At the ML-r2SCAN+rVV10 level, monolayer SnS on NbN(100) shows an energy per unit area to separate the interface into unrelaxed slabs of 1.60 J/m^2.